Surrogate-model predictions

1. monoclinic hafnium(IV) oxide (space group P21/c), Sr_{Hf}-Co_{i}: ML-estimated HSE06 (remark: shallow levels aren't counted) (2-/-) double acceptor level above the valence band 4.52 eV